{"compound": "Mn2IrBe intermetallic", "space_group": "P1", "method": "ML-DFT-r2SCAN", "largest local moment [Bohr magnetons]": 3.57}
{"compound": "Ti3LaHg2Ru2O12", "space_group": "P-4m2", "system": "neutral missing O atom (v(O))", "method": "ML-DFT-r2SCAN", "change in total supercell magnetisation on introducing a vacancy [Bohr magnetons]": -0.005}
{"compound": "BaSrHfGeO6", "space_group": "F-43m", "method": "ML-r2SCAN+SOC", "spin-splitting energy ΔE (CB) [meV]": 0.0}
{"compound": "Ca2CuIrO6", "space_group": "I4/m", "method": "ML-r2SCAN and HSE06", "ΣI_IR [km/mol]": 11285}